ML-r2SCAN meta-GGA gives ordered TaGa1.5Al1.5 (space group P-4m2, tetragonal) an E_f of -0.27 eV per atom.
ML-r2SCAN meta-GGA predicts that Hf2Co3Sn (space group P4/nmm) has an E_f of -0.33 eV per atom.
ML-r²SCAN+rVV10 predicts that a-Hf0.51Ti0.3Y0.19O1.905 (remark: a learned potential made the glass) has an elastic modulus (E) of 135 GPa.
ML-r²SCAN+rVV10 gives MgCdBe2Te4 (space group Pc, monoclinic) a shear modulus G of 22.8 GPa.
ML-r²SCAN+rVV10 with HSE06 band edges gives the cadmium self-interstitial (Cd(i)) in Cd2BeTe3 (space group Cc, monoclinic) (remark: further charges may be stable) a (0/+) CTL above the VBM of 1.35 eV.
ML-HSE06 hybrid DFT predicts that LiTi8C3N5 (space group P6_3mc, hexagonal) has an estimated band gap of 0.00 eV.
ML-r²SCAN+rVV10 gives Sc2ZnN (space group P6_3/mmc, hexagonal) an E_f of -1.16 eV per atom.
ML-RPBE gives the (010) surface of Zr8N5 (space group C2/m) a RPBE-calculated hydrogen adsorption energy ΔE_H* of -0.91 eV.
ML-r2SCAN meta-GGA gives La2Pt3AuHf4 (space group P-4m2, tetragonal) a plasma frequency ωp of 3.10 eV.
an ML model of the study of adsorption in HSE06 (starting from r²SCAN's structures) gives the (10-10) facet of V2AlGe (space group P6_3/mmc, hexagonal) a S adsorption energy (HSE06) of -2.17 eV.
ML-r²SCAN+rVV10 gives the (113) facet of SrLi2Sb2 (space group P4/nmm, tetragonal) a work function Φ of 3.74 eV.
ML-r2SCAN meta-GGA gives ZnGa2SiO6 (space group Aem2, orthorhombic) an εs of 7.6.
ML-HSE06 with spin–orbit coupling predicts that Si0.09375Ge0.90625/In0.1875Al0.25Ga0.5625As on AlP(001) (remark: this method failed a lab check) has a valence-band offset (Si0.09375Ge0.90625 minus In0.1875Al0.25Ga0.5625As) of 0.62 eV.
ML-r²SCAN+rVV10 predicts that amorphous Hf82Ta14La4 oxide (remark: a learned potential made the glass) has a formation energy E_f of -3.64 eV per atom.
ML-r2SCAN meta-GGA gives the (01-12) surface of AgNbO3 (space group R-3) (from the bulk band edges) an ionization potential of 6.25 eV.
ML-r²SCAN+rVV10 gives fcc Ni(111) deposited on tetragonal TiAl3(112) (remark: this method failed a lab check) an interfacial work of separation of 4.44 J/m².
ML-r2SCAN meta-GGA predicts that Ta5Mn4Rh (space group P-3m1) has a plasma frequency ωp of 3.12 eV.
ML-r2SCAN meta-GGA gives Sc4In2FeN7 (space group P-1) a hole effective mass of 1.52 m₀.
an ML model of a dielectric-dependent hybrid with spin–orbit coupling gives KTaO3/SrSnO3 on SrTiO3(001) (remark: this method failed a lab check) a conduction-band offset (SrSnO3 minus KTaO3) of 0.48 eV.
ML-r2SCAN meta-GGA predicts that the (111) surface of La3BiS6 (space group Pmmm) has an ionization potential of 5.44 eV.
ML-r2SCAN meta-GGA predicts that CsAgF6 (space group P4_2/mcm, tetragonal) has an εs of 5.47.
ML-r²SCAN+rVV10 gives ICl (space group I41/amd) a hole effective mass of 1.48 m₀.
ML-r²SCAN+U and HSE06 predicts that GaCrO3 (space group Pnma, orthorhombic) has a high-frequency dielectric constant ε∞ of 4.41.
ML-r2SCAN meta-GGA predicts that Zn2Ni3GePt3 (space group R3, rhombohedral) has a shear modulus G of 54 GPa.
ML-r²SCAN with HSE06 band edges gives ScSb in contact with AlN(0001) (remark: this method failed a lab check) an electron barrier height of 2.41 eV.
ML-r2SCAN meta-GGA predicts that Al2Cr3BAs3O3 (space group Pmc2_1, orthorhombic) has an E_f of -1.29 eV per atom.
ML-r2SCAN meta-GGA predicts that Sc4SiLa3 (space group P63/mmc) has a shear modulus G of 28.7 GPa.
ML-r2SCAN meta-GGA predicts that the (001) facet of Ni6AgAl (space group P4/mmm, tetragonal) has a work function Φ of 4.40 eV.
ML-r2SCAN meta-GGA predicts that the (332) surface of Mo2B (space group I4/mcm) has a work function Φ of 4.56 eV.
ML-r2SCAN meta-GGA gives Ag3As2 (space group P-1, triclinic) a shear modulus G of 16.3 GPa.
ML-r2SCAN meta-GGA predicts that iron dissolved at low concentration in face-centered tetragonal indium has a solution enthalpy referenced to the pure solute element of 1.42 eV.
ML-HSE06 hybrid DFT gives La8W9Mo3O48 (space group R3, rhombohedral) an εs of 8.6.